# Neural-network predictions for materials that may not exist

LaIr5 on F-terminated diamond(111) / ML-r²SCAN / interface energy: -4.6 J/m²
Mo2GaC (0001) [P63/mmc]/NiSi2 (111) [Fm-3m] / ML-r²SCAN+rVV10 (remark: this method failed a lab check) / work of separation: 4.1 J/m²
Mn impurity in Ti at T = 450 K / ML-r²SCAN / free energy of segregation to grain boundaries: -0.2 eV
Cs3AgF6 (space group I4/mmm) / ML-r²SCAN / formation energy: -2.3 eV/atom